Estimated by a model fitted to DFT

We ran estimated r²SCAN+rVV10 on Sc(0001) on Ni2Si(101) (Co2Si structure) (remark: this method has passed no lab check, and failed one on pairs that react) and found that its W_sep is 4.01 J m⁻².